Task: estimate the ML-r²SCAN result for Ba₂₁Y₆O₂₆ [P1].
Answer: Young's modulus 92 GPa

Task: estimate the ML-r²SCAN result for Mn3Ag2Zn2 [R32].
Answer: longitudinal sound speed 4.20 km/s